Properties predicted by machine learning

orthorhombic Pt3Ge2 (100) contact on orthorhombic Ca2SiO4 (100); ML-r2SCAN+rVV10 with HSE06 band edges (remark: this method failed a lab check); electron barrier 2.76 eV
LaRhPd4 (F-43m), (1 0 0) surface plane; ML-r2SCAN; work function 4.31 eV
KAuCd2 (R3m), neutral Cd vacancy (VCd), Cd-rich; ML-r2SCAN; formation energy 0.64 eV
BaIn2 (I-4m2); ML-r2SCAN; formation energy -0.62 eV per atom
Y2TeS (R3m), (11-20) surface plane; ML-RPBE; adsorption energy of H by RPBE -0.70 eV
Cu2HfO4 (P-3m1); ML-r2SCAN; shear modulus 29.3 GPa
Ca3MgSn3 (C2/m); ML-r2SCAN+rVV10; predicted band gap 0.00 eV
Pt3Sn (111) on BeAl2O4 (101); ML-r2SCAN+rVV10 with HSE06 band edges; electron barrier 5.13 eV
Sc4GaN5 (I4/m); ML-r2SCAN (remark: without LO-TO splitting); highest zone-center phonon frequency 624 cm⁻¹
a-Hf0.66Si0.34O1.56N0.3; ML-r2SCAN+rVV10 (remark: a learned potential made the glass); Young's modulus 130 GPa
ZrOs/Ge (110); ML-r2SCAN; interface energy 0.60 J/m²
Ag2SnGeS4 (Pna21); ML-r2SCAN; mean electron effective mass 0.73 electron masses